# Predictions of a model fitted to DFT for real and hypothetical materials (not simulated directly)

ML-r²SCAN with HSE06's shift gives amorphous Ge54Ga14Te32 (remark: a learned potential made the glass; this method failed a lab check) a predicted Tauc gap of 0.52 eV. ML-r²SCAN, with HSE06's ε∞ predicts that Gd5Co3O12 (space group I2_12_12_1, #24) has a static dielectric constant of 15.1. ML-r²SCAN+rVV10 predicts that zirconium aluminum phosphorus oxide glass (Al/(Zr+Al+P) = 0.28, P/(Zr+Al+P) = 0.25) (remark: a learned potential made the glass) has a formation energy of -3.23 eV/atom. ML-r²SCAN gives the V3O7F (100) surface (space group Pmmn, #59) an ionization energy of 8.69 eV. an ML model of a dielectric-dependent hybrid+SOC gives the β-Ga1.75In0.25O3/β-Ga0.5Al1.5O3 interface, strained to β-Al0.25In0.5Ga1.25O3 (010) (remark: this method failed a lab check) a hole barrier from the first layer into the second of 0.10 eV. ML-r²SCAN gives VReIr2B2 (space group Pmn2_1, #31) a predicted band gap of 0.00 eV. ML-r²SCAN predicts that amorphous Al48Si33Mg16Ti3 oxide (remark: a learned potential made the glass) has a formation energy of -3.02 eV/atom. ML-r²SCAN+rVV10 gives Ca4In(SH)S5 (space group R-3m, #166) (at a temperature of 300 K) an isotopically pure lattice thermal conductivity of 2.68 W/(m K). ML-r²SCAN gives Co28Si9Ni2 (space group Ama2) a formation energy of -0.20 eV/atom. ML-r²SCAN+U gives MnCr3O6 (space group P2_1, #4) a shear modulus of 101 GPa. ML-PBEsol gives Ni5SiV2 (space group I4/mcm, #140) a phonon-limited resistivity at 300 K of 75 μΩ cm. ML-HSE06 predicts that S_Se in InZrSe2S (space group P-3m1, #164) (remark: further charges may be stable) has a transition level above valence band (0/-1) of 1.26 eV. ML-r²SCAN gives BaB2C16 (space group Cmmm) a formation energy of -0.11 eV/atom. ML-r²SCAN+rVV10 gives 1L PdS2 contacted by AuIn2 (111) a unrelaxed work of separation of 0.52 J/m². ML-HSE06 gives the (0001) surface of K3La3CeS8 (space group R-3m) (from the bulk band edges) an ionization energy of 3.75 eV. an ML model of a dielectric-dependent hybrid+SOC gives the BaSn0.5Zr0.5O3/Pb0.5Ba0.5SnO3 interface, strained to Ba0.5Pb0.5Zr0.25Sn0.75O3 (001) (remark: this method failed a lab check) an electron barrier from the first layer into the second of -3.34 eV.